# Approximate values from a learned model for known or invented materials

ML-r2SCAN+rVV10 gives Pm-3m BaSnO3(100) on P42/mnm SnO2(110) an interface dipole barrier of -1.68 eV.

ML-r2SCAN gives Fe3CoRuAl5 in Pm a density of states at the Fermi level of 0.337 per eV per atom.

ML-r2SCAN predicts that cubic Bi1 Rh1 Se1 in P2$_{1}$3 (at 300 K) has a % of heat-carrying phonon scattering from 4ph processes of 3.22.

ML-r2SCAN+rVV10 predicts that monoclinic Ni2 Sr3 Y1 in C2/m has an A^U of 1.12.